Estimated by a model fitted to DFT

## Fm-3m NiSi2(110) on Pm-3m ErMg(100)
ML-estimated r2SCAN+rVV10 results
W_sep: 3.34 J m-2

## NbSi2 (10-10) on a CuAl2 (101) substrate
ML-estimated r2SCAN+rVV10 results
W_sep: 2.94 J m-2

## CrB (111) on a ThN (111) substrate
ML-estimated r2SCAN+rVV10 results
W_sep: 3.87 J m-2

## ScSb (100) on a TaGe2 (0001) substrate
ML-estimated r2SCAN+rVV10 results
W_sep: 1.98 J m-2

## Pa-3 CuS2(110) on I-42d CuInSe2(110)
ML-estimated r2SCAN+rVV10 results
remark: this method failed a lab check: work of separation
W_sep: 0.87 J m-2

## HfC (100) on a hexagonal NbN (10-12) substrate
ML-estimated r2SCAN+rVV10 results
W_sep: 2.78 J m-2

## BaSiO3 (001) on a BaS (100) substrate
ML-estimated r2SCAN+rVV10 results
W_sep: 0.79 J m-2

## Rh (110) on a NiGe (001) substrate
ML-estimated r2SCAN+rVV10 results
W_sep: 3.99 J m-2

## ScPt3 (110) on a Cu2HgGeS4 (001) substrate
ML-estimated r2SCAN+rVV10 results
remark: this method failed a lab check: work of separation
W_sep: 1.98 J m-2

## BaF2 (111) on a BaSrTi2O6 (110) [perovskite (100)] substrate
ML-estimated r2SCAN+rVV10 results
W_sep: 1.09 J m-2

## cubic ZnS (110) on an Ag2BaS2 (0001) substrate
ML-estimated r2SCAN+rVV10 results
W_sep: 0.58 J m-2

## Ir2Si (001) on a Ba4Sb2O (101) substrate
ML-estimated r2SCAN+rVV10 results
remark: this method failed a lab check: work of separation
W_sep: 1.6 J m-2

## TiO2 (112) [I4_1/amd] on a FeS2 (100) substrate
ML-estimated r2SCAN+rVV10 results
W_sep: 1.05 J m-2

## WSi2 (110) on a SrZnF4 (001) substrate
ML-estimated r2SCAN+rVV10 results
remark: this method failed a lab check: work of separation
W_sep: 1.1 J m-2

## SrSn (001) on a Cu3AsS4 (010) substrate
ML-estimated r2SCAN+rVV10 results
remark: this method failed a lab check: work of separation
W_sep: 1.46 J m-2

## TaN (10-11) [P-6m2] on a Ba2PCl (0001) substrate
ML-estimated r2SCAN+rVV10 results
remark: this method failed a lab check: work of separation
W_sep: 0.91 J m-2

## HoTe (100) on a RbIO3 (11-20) substrate
ML-estimated r2SCAN+rVV10 results
remark: this method failed a lab check: work of separation
W_sep: 1.63 J m-2

## Fm-3m Pd(100) on I-42m Cu2HgSiTe4(001)
ML-estimated r2SCAN+rVV10 results
remark: this method failed a lab check: work of separation
W_sep: 2.27 J m-2

## HoHg (110) on a PrMg (100) substrate
ML-estimated r2SCAN+rVV10 results
W_sep: 1.91 J m-2

## Fm-3m ZrB12(111) on Pbcn W2C(010)
ML-estimated r2SCAN+rVV10 results
W_sep: 5.31 J m-2

## P63/mmc Pt2Si3(0001) on Fd-3m ZrW2(111)
ML-estimated r2SCAN+rVV10 results
W_sep: 4.46 J m-2

## CaZn2As2 (10-11) on a CaI2 (0001) substrate
ML-estimated r2SCAN+rVV10 results
W_sep: 0.22 J m-2

## P213 RhSi(100) on P63/mmc CuS(0001)
ML-estimated r2SCAN+rVV10 results
W_sep: 1.64 J m-2

## Pt (111) on an AlB2-type YSi2 (10-10) substrate
ML-estimated r2SCAN+rVV10 results
W_sep: 4.07 J m-2